Neural-network predictions (not calculations).

Crystal; Space group; System; Functional; Remark; Result
Li3AcP2; P-3m1; -; ML-hybrid DFT (HSE06); -; estimated band gap 1.2 eV
Na10Be4Ge4O17; P-43m; -; ML-GW (G0W0 from r2SCAN); -; estimated band gap 6.7 eV
Ag2AlGeSe4; I-4; -; ML-r2SCAN+rVV10; -; plasma frequency 1.5 eV
Ta3VC4(201) surface; Cmmm; -; ML-RPBE; -; adsorption energy of H by RPBE 0.1 eV
LaRhCuZn; R3m; -; ML-DFT (r2SCAN); -; bulk modulus 88 GPa
Ra2ClF3; P213; -; ML-DFT (r2SCAN); without LO-TO splitting; highest zone-center phonon 283 cm-1
TlNpVO6; C2; -; ML-G0W0 with spin-orbit coupling; -; estimated band gap 2.7 eV
Sr2Rh2O5; P21/m; for T = 300 K; ML-DFT (r2SCAN); -; isotopically pure lattice thermal conductivity 7 W/(m K)
GeP4Se7(0001) surface; P-3m1; -; an ML model of the study of adsorption in HSE06 (starting from r2SCAN's structures); -; adsorption energy of S by HSE06 1.0 eV
MoCrGaC; P63mc; -; ML-r2SCAN, quasi-harmonic to first order; -; mean linear thermal expansion at 300 K by r2SCAN 8 10⁻⁶/K
amorphous Si58Sr40Al2 oxynitride with 30% N; -; -; an ML model of a learned potential; -; density 3.5 g/cm³
YRh2; I4/mmm; Rh_Y + Y_Rh antisite pair, charge: 0; ML-DFT (r2SCAN); -; energy to exchange two nearby atoms 3.2 eV
Fe(110)/NbB(111) (CrB structure) interface; -; -; ML-r2SCAN+rVV10; this method failed a lab check; work of separation 4.6 J/m²
amorphous Y54Ga46 oxide; -; -; an ML model of a learned potential; -; density 4.7 g/cm³
amorphous Ge65Co35; -; -; ML-DFT (r2SCAN); a learned potential made the glass; density 7.2 g/cm³
IrSb3(110)/Na3PaF8(110) heterointerface; -; -; ML-r2SCAN+rVV10 with HSE06 band edges; -; valence offset (film less substrate) 5.6 eV
a-Ga–S (49 at.% Ga and 51 at.% S); -; -; ML-r2SCAN+D3; a learned potential made the glass; estimated gap without tail states 2.4 eV
Mg3V4Sb2O16; Pm; -; ML-r2SCAN+U and HSE06; -; static dielectric constant 10
PoSe3; P-3m1; point defect Po_{Se}; ML-r2SCAN with HSE06 band edges; further charges may be stable; transition level above valence band (0/-1) 0.5 eV
BaO(100)/Na2HgO2(110) heterointerface; -; -; ML-r2SCAN+rVV10 with HSE06 band edges; -; valence offset (film less substrate) 1.3 eV
V6Ga4IrO7; Cmcm; -; ML-r2SCAN+rVV10; -; estimated band gap 0.0 eV
BaY2Mn2V3O16; F222; -; ML-r2SCAN+U; without LO-TO splitting; highest zone-center phonon 915 cm-1
P4/nmm HfSiS(001) on Pm-3m SrZrO3(100); -; -; ML-r2SCAN+rVV10 with HSE06 band edges; this method failed a lab check; electron barrier 3.3 eV
AlCd3In4AsSe9; R3; -; ML-r2SCAN+rVV10; -; electron effective mass 0.15 m_e